Surrogate-model predictions

With surrogate HSE06, we obtain for substitutional La on the Ga site and interstitial Li on neighbouring sites in wurtzite GaN a binding energy when E_F lies at the valence band's top of 0.01 eV.

Calculations on Ba on Hf's site next to Se on O's site in monoclinic HfO2 with surrogate HSE06 yield a defect-pair binding energy for Ba_Hf(0) + Se_O(+2) → Ba_Hf–Se_O(+2) of 3.12 eV.

Calculations on Sn occupying one C site in the first coordination shell of interstitial F in 4H-SiC with estimated HSE06 (remark: shallow levels aren't counted) yield an energy of the +1/0 transition above the valence band top of 1.15 eV.

With surrogate r2SCAN, we obtain for interstitial Sn carrying total charge +2 in In2O3 [Ia-3] (bixbyite) a rate-limiting migration barrier of 1.38 eV.